Machine-learning estimates for materials that may not exist

ML-r2SCAN with HSE06 band edges predicts that Si(100) with a WC overlayer (remark: this method failed a lab check) has a Schottky barrier height for electrons of 0.5 eV. ML-DFT (r2SCAN) predicts that the (011̄8) surface of rhombohedral MgAl₂O₄ (magnesium aluminum oxide) (space group R3m, No. 160) (from the bulk band edges) has an E_vac − E_VBM of 6.5 eV. ML-r2SCAN+rVV10 with HSE06 band edges gives HgCdTe₂(100) [zincblende (110)] with a NiB(111) overlayer (remark: this method failed a lab check) a Schottky barrier height for electrons of -0.3 eV. ML-RPBE gives the (112̄1) surface of hexagonal intermetallic PrMgSn (space group P6̄2m, No. 189) an OH adsorption energy (RPBE) of -2.1 eV. ML-DFT (r2SCAN) predicts that tetragonal ordered Ba₀.₇₅Ca₀.₂₅ (space group P4/mmm, No. 123) has a bare plasma frequency ωpl of 1.9 eV. ML-r2SCAN+rVV10 predicts that triclinic C₂₆H₁₀N₄S₄ (space group P1̄, No. 2) has an effective mass of electrons of 2.4 m_0. an ML model of the study of a defect (r2SCAN, against HSE06's band edges) gives interstitial Na in CuP4 (space group C2/c) (remark: further charges may be stable) a ΔEf of the defect at midgap under optimal growth conditions for its formation of 1.5 eV. ML-r2SCAN+rVV10 gives hexagonal MoTe₂(0001) covered by AlTaO₄(010) (remark: this method failed a lab check) a W_sep of 0.4 J m-2. ML-r2SCAN+rVV10 predicts that melt-quenched amorphous Ti₀.₇₉Hf₀.₁₇Sr₀.₀₄O₁.₉₆ (remark: a learned potential made the glass) has an elastic modulus of 125 GPa. ML-r2SCAN+rVV10 predicts that the (101) surface of In2BiO3F3 (space group Pnma) has an E_vac − E_VBM of 6.5 eV. ML-r2SCAN+rVV10 predicts that monoclinic CeTh₃C₅ (cerium thorium carbide) (space group C2/m, No. 12) has a bare plasma frequency ωpl of 2.3 eV. ML-r2SCAN+rVV10 predicts that melt-quenched amorphous Ge₂₃S₄₁Si₂₈Te₈ (remark: a learned potential made the glass) has an elastic modulus of 28 GPa. ML-r2SCAN+rVV10 predicts that PdSb₂(100) covered by ZrN(100) (remark: this method failed a lab check) has a W_sep of 1.5 J m-2. ML-DFT (r2SCAN) gives a neutral vacant copper site (Va_Cu) in orthorhombic Cu₂NiTe₂S (space group Imm2, No. 44) (Cu-rich) an E_form of 0.8 eV. ML-r2SCAN+rVV10 with HSE06 band edges predicts that Rb₂Se(111) with a NiSi₂(110) overlayer (remark: this method failed a lab check) has a Schottky barrier height for electrons of 2.2 eV. ML-DFT (r2SCAN) gives ZrRu on CdS(10-10) an interface energy per unit area of 0.0 J m-2. ML-DFT (r2SCAN) predicts that the (100) surface of LaWN3 (space group Pna21) has an E_vac − E_VBM of 5.2 eV. ML-DFT (r2SCAN) predicts that Tc solute in Ni at 700 K has an intergranular segregation free energy of -0.2 eV. ML-DFT (r2SCAN) predicts that BaNi in contact with HfO₂ (remark: a learned potential made the glass) has a work of separation W_sep without relaxation of 2.1 J m-2. ML-r2SCAN with HSE06 band edges gives a silver-on-magnesium antisite (Ag_Mg) in tetragonal Ag₂MgSiSe₄ (space group I4̄, No. 82) (remark: further charges may be stable) an acceptor ionization energy (0/−1) of 0.6 eV. ML-r2SCAN, quasi-harmonic to first order predicts that monoclinic ordered Mg₀.₅Zn₀.₅Te₀.₂₅Se₀.₃₇₅S₀.₃₇₅ (space group C2/m, No. 12) has a mean linear thermal expansion coefficient at 300 K from r2SCAN of 8 ×10⁻⁶ K⁻¹. ML-DFT (r2SCAN) predicts that tetragonal Ho₃Hf₂₀Ga₉C₂ (holmium hafnium gallium carbide) (space group I4₁/acd, No. 142) has a compression modulus of 114 GPa. ML-r2SCAN+rVV10 gives Ru(101̄0) covered by BeS(110) (remark: this method failed a lab check) a W_sep of 2.0 J m-2. ML-hybrid DFT (HSE06) predicts that the (110) surface of GeO2 (space group P41212) (from the bulk band edges) has an E_vac − E_VBM of 10.2 eV.